Output of a DFT surrogate for materials that may not exist.

In0.3125Ga0.6875P0.5625Sb0.4375/AlAs0.25Sb0.75 on GaAs(001) was studied in ML-HSE06 with spin–orbit coupling, where its predicted first layer's gap equals 1.0 eV.